Calculated results with some random noise added

Within approximate HSE06, Hf on Al's site next to S on N's site in wurtzite AlN (space group P63mc) is found to have a +1/0 level relative to the VBM of 4.39 eV.